Neural-network predictions for real and hypothetical materials (not first-principles results):

According to ML-DFT-r2SCAN, Ca3In2N4 (No. 15) has a direction-averaged phonon thermal conductivity of the isotopically pure crystal at 300 K from the Boltzmann transport equation with r2SCAN of 3.04 W/(m·K). At the ML model of a dielectric-dependent hybrid + SOC level, the interface of YInO3 with Ca0.5Sr0.5TiO3 grown on LaScO3(001) (remark: this method failed a lab check) shows a hole barrier from the first layer into the second layer of -0.15 eV. According to ML-DFT-r2SCAN, MgNb2HgS7 (Pm) has a r2SCAN electronic dielectric constant of 9.5. At the ML-DFT-r2SCAN level, Rh2PtSi4 (No. 166) shows a predicted bandgap of 0.00 eV. According to ML-HSE06 + SOC, the interface of Al0.125Ga0.875As0.625Sb0.375 with Ga0.8125In0.1875As grown on ZnSe(001) (remark: this method failed a lab check) has an electron barrier from the first layer into the second layer of -0.40 eV. According to ML-r2SCAN+U+rVV10, KCu2MoCl8 (No. 2) has a modulus of rigidity (G) of 8.9 GPa. At the ML-r2SCAN with HSE06's shift level, amorphous (SrO)0.7(HfO2)0.3 (remark: a learned potential made the glass; this method failed a lab check) shows a predicted Tauc optical gap of 4.68 eV. At the ML-r2SCAN+rVV10 level, LiInTeS (No. 24) shows an effective mass of electrons of 0.29 m₀. At the ML-r2SCAN, quasi-harmonic to first order level, ErPd2Be15 (P-6m2) shows a r2SCAN-calculated average linear thermal expansivity at T = 300 K of 10.5 ppm/K. At the ML-r2SCAN+rVV10 with HSE06 band edges level, WSe2(0001) grown on Nb3N5(110) [Cmcm] shows a hole barrier from the film into the substrate of 0.68 eV. At the ML-DFT-r2SCAN level, ZnSc2Ga2O7 (No. 149) shows a ΔEf of -2.69 eV per atom. At the ML-DFT-r2SCAN level, the Mo3Si/GaSb(001) contact shows an interfacial energy of 1.53 J/m². According to ML-HSE06 + SOC, In0.3125Al0.6875As/CdS on InP(001) (remark: this method failed a lab check) has an electron barrier from the first layer into the second layer of -0.83 eV. According to ML-DFT-r2SCAN, CoRhZnSn(110) (No. 216) has a surface formation energy of 1.30 J/m². According to ML-DFT-r2SCAN, Ti3Nb2Sb (No. 65) has a modulus of rigidity (G) of 45.5 GPa. According to ML-r2SCAN+rVV10, amorphous Sn47Al22In16Si15 oxide (remark: a learned potential made the glass) has a mass per unit volume of 5.40 g/cm3. At the ML-r2SCAN+D3 level, amorphous As46Ge25S23Se6 (remark: a learned potential made the glass) shows a formation energy of -0.02 eV per atom. According to ML-DFT-r2SCAN, Na2PtH6 (Fm-3m) (remark: without LO-TO splitting) has a maximum zone-center phonon frequency (no LO-TO splitting) of 2184 cm⁻¹. According to ML-DFT-r2SCAN, Sc2ZnB2(100) (No. 87) has an E_vac − EF of 3.50 eV. At the ML model of the study of adsorption in HSE06+D4 (starting from r2SCAN's structures) level, the (110) surface of Co2ZrSi (Fm-3m) shows a H adsorption energy (HSE06+D4) of -1.09 eV. According to ML-DFT-r2SCAN, BaPt3Au2 (No. 191) has a predicted bandgap of 0.00 eV. At the ML-r2SCAN+rVV10 level, Li2SnSe2S (No. 36) shows a ΔEf of -0.98 eV per atom. At the ML-DFT-r2SCAN level, Y4Si3Ir (No. 25) shows a ΔEf of -0.92 eV per atom. At the ML-r2SCAN+rVV10 level, NaHf3Nb3Se14 (No. 107) shows a predicted bandgap of 0.00 eV.